Surrogate-model predictions

* Ni2Si(100) on a CuGaS2(110) substrate: surrogate r2SCAN+rVV10 (remark: this method failed a lab check: work of separation) separation work 1.61 J/m2
* Li(110) on tugarinovite-structured MoO2(100): surrogate r2SCAN+rVV10 (remark: this method has passed no lab check, and failed one on pairs that react) ideal work of separation (W_sep) 2.39 J/m2
* Ni2B(110) on a Ti2N(110) substrate: surrogate r2SCAN+rVV10 separation work 4.97 J/m2
* Fm-3m Cs2PtCl6(110) on Fddd Sc2Te3(001): surrogate r2SCAN+rVV10 separation work 0.27 J/m2
* Sn(100) on an OsSb2(110) substrate: surrogate r2SCAN+rVV10 (remark: this method failed a lab check: work of separation) separation work 0.87 J/m2
* I4/mmm In(101) on Fm-3m LiI(100): surrogate r2SCAN+rVV10 (remark: this method failed a lab check: work of separation) separation work 0.3 J/m2
* Cmc21 Bi2SiO5(110) on Pnma BaCu2Se2(100): surrogate r2SCAN+rVV10 separation work 0.99 J/m2
* P4mm PbTiO3(100) on Pnma LaCrO3(100): surrogate r2SCAN+rVV10 separation work 1.91 J/m2
* CoPt(100) on an YH2(110) substrate: surrogate r2SCAN+rVV10 separation work 3.75 J/m2
* Pm-3n V3Ge(100) on P4/mbm Nb3Si2(100): surrogate r2SCAN+rVV10 separation work 4.53 J/m2
* CuTe(001) on a HgCdO2(100) substrate: surrogate r2SCAN+rVV10 (remark: this method failed a lab check: work of separation) separation work 0.4 J/m2
* Ti3Se4(10-10) on a Co2FeSi(111) substrate: surrogate r2SCAN+rVV10 separation work 2.47 J/m2
* I41/amd YSi2(001) on Fd-3m Si(100): surrogate r2SCAN+rVV10 (remark: this method failed a lab check: work of separation) separation work 2.99 J/m2
* VH2(110) on a RbSmS2(0001) substrate: surrogate r2SCAN+rVV10 (remark: this method failed a lab check: work of separation) separation work 0.25 J/m2
* RbI(100) on an AlN(11-20) substrate: surrogate r2SCAN+rVV10 separation work 0.41 J/m2
* cubic TaN(100) on a NbRuSb(100) substrate: surrogate r2SCAN+rVV10 (remark: this method failed a lab check: work of separation) separation work 2.38 J/m2
* VIr3(110) on a La2Si2O7(011) substrate: surrogate r2SCAN+rVV10 (remark: this method failed a lab check: work of separation) separation work 1.62 J/m2
* I4/mmm In(110) on P63/mmc Zr3Al3C5(0001): surrogate r2SCAN+rVV10 separation work 1.67 J/m2
* Zr2Se(100) on an YAlO3(001) substrate: surrogate r2SCAN+rVV10 (remark: this method failed a lab check: work of separation) separation work 1 J/m2
* LaCu2(10-10) on a RbSmO2(10-14) substrate: surrogate r2SCAN+rVV10 (remark: this method failed a lab check: work of separation) separation work 0.99 J/m2
* P4/mmm FePt(001) on P4/nmm LaCuOS(102): surrogate r2SCAN+rVV10 (remark: this method failed a lab check: work of separation) separation work 2.05 J/m2
* P63/mmc Co(0001) on R-3m Sr3V2O8(0001): surrogate r2SCAN+rVV10 (remark: this method failed a lab check: work of separation) separation work 0.59 J/m2
* Pb(111) on Nb-ended Nb2AlC(0001) (211 MAX structure): surrogate r2SCAN+rVV10 (remark: this method has passed no lab check, and failed one on pairs that react) ideal work of separation (W_sep) 2.7 J/m2
* Ru4Si3(001) on a SrMnO3(100) substrate: surrogate r2SCAN+rVV10 (remark: this method failed a lab check: work of separation) separation work 2.94 J/m2
* TiSe(10-10) on a Li(100) substrate: surrogate r2SCAN+rVV10 separation work 1.3 J/m2
* Y2C(0001) on a SnSe(010) (Cmcm) substrate: surrogate r2SCAN+rVV10 (remark: this method failed a lab check: work of separation) separation work 1.88 J/m2
* Pm-3m TiIr3(100) on P21/c NdS2(010): surrogate r2SCAN+rVV10 (remark: this method failed a lab check: work of separation) separation work 2.48 J/m2
* Zn2V2O7(110) on a MgO2H2(0001) substrate: surrogate r2SCAN+rVV10 separation work 0.5 J/m2
* Fm-3m PbS(110) on R-3m KTbS2(10-14): surrogate r2SCAN+rVV10 separation work 0.51 J/m2
* RuAl(110) on KBr(110) (rock salt structure): surrogate r2SCAN+rVV10 (remark: this method failed a lab check: a work of adhesion's change between two substrates) ideal work of separation (W_sep) 0.51 J/m2
* Fm-3m TaN(100) on Pm-3m TbZn(100): surrogate r2SCAN+rVV10 separation work 2.82 J/m2
* RuAl(110) on monoclinic tungsten trioxide-structured WO3(010): surrogate r2SCAN+rVV10 (remark: this method failed a lab check: a work of adhesion's change between two substrates) ideal work of separation (W_sep) 1.17 J/m2